Estimates, from a fitted model

# ML-estimated lattice constant a [Å]
cubic Ga-Au compound Ga20Au3 [Pm-3n, no. 223] is 7.7
hexagonal holmium chromium germanide HoCrGe [P-62m, no. 189] is 4.80
hexagonal Gd-Pd compound Gd3Pd5 [P-62m, no. 189] is 7.6
tetragonal Sr-Ga-Au compound SrGaAu [I4/mmm, no. 139] is 5.86
cubic cesium gallium oxide CsGaO2 [Fd-3m, no. 227] is 7.8
rhombohedral Hf4FeH4O6 [R-3, no. 148] is 6.9
cubic ytterbium iron bismuth carbide Yb21Fe8Bi7C12 [Fm-3m, no. 225] is 9.2
La3Ho(IrGe)8 [I4/mmm] is 4.80
hexagonal tantalum titanium boride Ta0.6Ti0.4B2 [P6/mmm, no. 191] is 3.05
tetragonal LiTe4CuGa2 [I-42d, no. 122] is 6.06
Sc6CrSb2 [P-62m] is 7.5
rhombohedral copper aluminum chromium oxide CuAl0.4Cr0.6O2 [R-3m, no. 166] is 3.02
cubic Hf-Ru-Sn compound HfRu2Sn [Fm-3m, no. 225] is 6.3
hexagonal cerium gallium nickel telluride Ce3GaNiTe7 [P63, no. 173] is 11.5
cubic ytterbium iron germanide YbFe2Ge20 [Fd-3m, no. 227] is 9.8
Ba2RbNb3O10 [P4/mmm] is 4.00